Surrogate-model predictions

Q: What does ML-predicted r2SCAN+rVV10 give for tetragonal TiAl$_3$ (101)/3C-Ag (100)?
A: The W$_{sep}$ is 2.4 J/m^2.

Task: estimate the ML-predicted r2SCAN+rVV10 result for fcc Cu (100)/cubic ErSb (100).
Answer: W$_{sep}$ 1.91 J/m^2

Task: estimate the ML-predicted r2SCAN+rVV10 result for hexagonal Ti$_2$AlC (0001)/hexagonal LaGa$_2$ (10-11).
Answer: W$_{sep}$ 2.97 J/m^2

Q: What does ML-predicted r2SCAN+rVV10 give for α-Ti$_3$AlC$_2$ (0001)/cubic Nb$_3$Pt (100)?
A: The W$_{sep}$ is 4.64 J/m^2.

Task: estimate the ML-predicted r2SCAN+rVV10 result for pyrite CuS$_2$ (100)/SnSe (010) (Cmcm) (remark: this method failed a lab check: work of separation).
Answer: W$_{sep}$ 0.48 J/m^2

Task: estimate the ML-predicted r2SCAN+rVV10 result for tetragonal CdGeAs$_2$ (110)/cubic SrS (100).
Answer: W$_{sep}$ 0.46 J/m^2

Task: estimate the ML-predicted r2SCAN+rVV10 result for tetragonal TaO$_2$ (100)/orthorhombic NiSi (011).
Answer: W$_{sep}$ 1.42 J/m^2

Q: What does ML-predicted r2SCAN+rVV10 give for cubic SrTiO$_3$ (110)/orthorhombic BaZnF$_4$ (110)?
A: The W$_{sep}$ is 1.21 J/m^2.